Compound; Space group; System; Theory; γ_surf [J/m2]
CaRhAuSi2; I-4m2; (100) surface; ML-r²SCAN; 1.11
(11-20) Y6PdSb2 surface; P-62m; -; ML-r2SCAN+rVV10; 1.12
(21-30) Zn2InAsSe2 surface; P63mc; -; ML-r2SCAN+rVV10; 0.58
(001) Ba3U2PuO9 surface; C2/m; -; ML-r2SCAN+U; 0.88